Learned estimates of DFT results for materials that may not exist:

Calculations on monoclinic In2IrO5 (C2/c) with ML-DFT-r2SCAN yield a static dielectric constant of 18.2. Calculations on triclinic Ga7AlSi8O28 (P1) (at a temperature of 300 K) with ML-DFT-r2SCAN yield an isotopically pure lattice thermal conductivity of 10.4 W/(m K). Calculations on Si(110) contacted by TiNi with ML-DFT-r2SCAN yield an interface energy of -0.19 J/m². Calculations on a (112)-oriented tetragonal Ca5Sb3F surface (I4/mcm) (from the bulk band edges) with ML-r2SCAN+rVV10 yield an ionization potential of 2.62 eV.